{"compound": "ScAu2Zn", "space_group": "Fm-3m", "system": "Au–Zn antisite pair, charge: 0", "method": "ML-r2SCAN+rVV10", "energy to exchange two nearby atoms [eV]": 0.37}
{"compound": "CaMgPtO4(100) surface", "space_group": "Pnma", "method": "ML-r2SCAN", "ionization energy [eV]": 2.79}
{"compound": "RbSc8Ge7N8", "space_group": "Amm2", "method": "ML-r2SCAN", "predicted band gap [eV]": 0.00}
{"compound": "ordered RbI0.5Cl0.5", "space_group": "R-3m", "method": "ML-r2SCAN+rVV10", "hole mass [m_e]": 3.4}